Surrogate-model predictions

Task: estimate the surrogate r2SCAN+rVV10 result for a film of cubic YAg(111) on cubic Ti3AlN(111).
Answer: work of separation W_sep 2.65 J/m2

Q: What does surrogate r2SCAN+rVV10 give for a film of TiSi2(001) (Fddd) on cubic Rh(111)?
A: The work of separation W_sep is 5.53 J/m2.

Q: What does surrogate r2SCAN+rVV10 give for a film of cubic YbPd(111) on tetragonal NbPd3(112)?
A: The work of separation W_sep is 3.08 J/m2.

Q: What does surrogate r2SCAN+rVV10 give for a film of cubic TmAu(110) on orthorhombic Ag2BaSnSe4(001) (remark: this method failed a lab check: work of separation)?
A: The work of separation W_sep is 1.67 J/m2.

Task: estimate the surrogate r2SCAN+rVV10 result for a film of cubic YP(100) on cubic Rh(111).
Answer: work of separation W_sep 2.91 J/m2

Q: What does surrogate r2SCAN+rVV10 give for a film of rhombohedral CaSnO3(10-14) on cubic SrF2(110)?
A: The work of separation W_sep is 1.19 J/m2.

Q: What does surrogate r2SCAN+rVV10 give for a film of hexagonal Nd(0001) on hexagonal BN(0001) (remark: this method failed a lab check: work of separation)?
A: The work of separation W_sep is 0.39 J/m2.

Task: estimate the surrogate r2SCAN+rVV10 result for I4/mcm Mo5Ge3(101) on P63/mmc V2AlC(0001).
Answer: work of separation W_sep 5.03 J/m2

Q: What does surrogate r2SCAN+rVV10 give for I4/mcm Zr2Ni(110) on P-3m1 SrMg2Sb2(0001) (remark: this method failed a lab check: work of separation)?
A: The work of separation W_sep is 1.94 J/m2.

Q: What does surrogate r2SCAN+rVV10 give for a film of orthorhombic Ru4Si3(010) on cubic V(110)?
A: The work of separation W_sep is 5.75 J/m2.

Q: What does surrogate r2SCAN+rVV10 give for a film of cubic LaN(100) on tetragonal AlInP2(112) [zincblende (110)]?
A: The work of separation W_sep is 0.72 J/m2.

Q: What does surrogate r2SCAN+rVV10 give for a film of tetragonal CdSnAs2(100) on orthorhombic BaCeO3(010)?
A: The work of separation W_sep is 0.61 J/m2.